# Estimates from a network trained on simulations for real and hypothetical materials (not first-principles results)

Compound, Space group, Functional, Young's modulus of elasticity [GPa]
tetragonal Sc4SeTe3, I4/mmm, ML-r2SCAN+rVV10, 90